ML estimates for known or invented materials (not first-principles results).

According to ML-r²SCAN, Y2ScSbO7 [Imma] has a polaronic binding energy of a hole of 235 meV.